At the ML-r2SCAN level, tetragonal Sb3Pt5Ge4 (No. 123) shows a B0 of 129 GPa.
At the ML-r2SCAN+rVV10 level, orthorhombic Ba2RaTe3 (No. 71) shows a B0 of 31.8 GPa.
According to ML-r2SCAN+U, monoclinic Co4ScO8 (No. 12) has a B0 of 144 GPa.
At the ML-r2SCAN level, cubic Sr3Fe20Ge6 (No. 225) shows a B0 of 98 GPa.
According to ML-r2SCAN, orthorhombic Ca8ScTa7N16 (No. 38) has a B0 of 193 GPa.
At the ML-r2SCAN level, LiFeMnO4 (Imma) shows a B0 of 142 GPa.
At the ML-r2SCAN level, monoclinic Cr2Zn2Al7 (No. 12) shows a B0 of 94 GPa.
According to ML-r2SCAN, Ba2AgCd (Amm2) has a B0 of 20.5 GPa.